These calculated values have been blurred a little, so none is exact.

For a system consisting of AlN(11-20) with a t-ZrO2(100) overlayer, the approximate r²SCAN+rVV10 work of separation is 2.31 J m⁻².
Method: approximate DFT-HSE06; property: (2+/1+) defect level below the bottom of the conduction band; structure: O on C's site in 3C-SiC (F-43m); value: about 0.01 eV.
In the case of lithium replacing aluminum (Li_Al) in α-alumina (remark: the host may rearrange around Li_Al(+2); the host may rearrange around Li_Al(+1)), the (2+/1+) defect level above the top of the valence band from approximate PBE0 is about 0.41 eV.
The approximate DFT-r2SCAN prediction for the vacancy formation energy E_f of diffusion of molybdenum-site titanium via molybdenum vacancies in bcc molybdenum is about 3.28 eV.
The approximate DFT-r2SCAN result for the E_bind (N_O^1- + V_O^1- → (N_O-V_O)^2-, positive means attraction) of a nitrogen–vacancy defect pair (N_O–V_O) in cubic yttrium oxide (Ia-3, cubic) is 0.19 eV.
Method: approximate r²SCAN+rVV10; property: unrelaxed work of adhesion; structure: ML GaSe/Ti(10-10) (remark: the sheet didn't stay whole); value: 5.7 J m⁻².
The predicted E_bind (N_Se^1- + V_Zn^1- → (N_Se-V_Zn)^2-, positive means attraction) for a nitrogen–vacancy defect pair (N_Se–V_Zn) in sphalerite zinc selenide (remark: N_Se–v_Zn can rearrange into a lower defect), using approximate DFT-HSE06, is 0.04 eV.
Applied to the In0.0625Ga0.9375As0.875Sb0.125/AlGaAs (Al content 12.5%) interface, pseudomorphic on GaAs(001), approximate HSE06 with spin–orbit coupling gives the conduction-band offset (second layer minus the first layer) as about 0.3 eV.
At the approximate r²SCAN+rVV10 level, the unrelaxed work of adhesion for ML GaSe/Au(110) is 0.61 J m⁻².
Based on approximate DFT-HSE06, the metastable (1-/2-) defect level below the bottom of the conduction band for La on Hf's site next to Si on Hf's site in HfO2 (Pca21) is estimated at 0.60 eV.
